Surrogate-model predictions

Compound; Symmetry; Case; Functional; Result
3C-SiC; F-43m; P on C's site next to a vacancy of C; surrogate HSE; pair binding energy for neutral pair from neutral constituents (positive means attraction) 0.91 eV
baddeleyite-type HfO₂; -; I(O)-Cu(Hf); ML-HSE; pair binding energy for (Cu(Hf)–I(O))⁻² from Cu(Hf)⁻³ + I(O)⁺¹ (positive means attraction) 2.61 eV